Surrogate-model predictions

{"formula": "ruthenium aluminide (100) on NaRhO₂ (0001)", "xc": "ML-r2SCAN+rVV10", "remark": "this method failed a lab check: work of separation", "interfacial work of separation [J/m²]": 1.29}
{"formula": "ferric oxide (011̄2) on boron suboxide (011̄2)", "xc": "ML-r2SCAN+rVV10", "interfacial work of separation [J/m²]": 2.83}
{"formula": "pentaniobium trisilicide (100) on potassium bromide (100)", "xc": "ML-r2SCAN+rVV10", "remark": "this method failed a lab check: work of separation", "interfacial work of separation [J/m²]": 0.69}
{"formula": "TbHg (110) on HoTl (111)", "xc": "ML-r2SCAN+rVV10", "interfacial work of separation [J/m²]": 2.08}
{"formula": "TiGa₃ (101) on silicon (100)", "xc": "ML-r2SCAN+rVV10", "remark": "this method failed a lab check: work of separation", "interfacial work of separation [J/m²]": 2.5}
{"formula": "cubic cesium lead bromide (100) on lead sulfide (100)", "xc": "ML-r2SCAN+rVV10", "interfacial work of separation [J/m²]": 0.51}
{"formula": "Ta₂AlC (0001) on LaPt₂ (111)", "xc": "ML-r2SCAN+rVV10", "interfacial work of separation [J/m²]": 3.75}
{"formula": "V₃B₂ (201) on barium magnesium fluoride (010)", "xc": "ML-r2SCAN+rVV10", "remark": "this method failed a lab check: work of separation", "interfacial work of separation [J/m²]": 0.8}